Q: What does ML-r2SCAN+rVV10 with HSE06 band edges give for InSb(110) (F-43m) grown on HfO₂(001) (Pbca), fit 2?
A: The valence band discontinuity ΔEv (positive if higher in InSb) is 4.06 eV.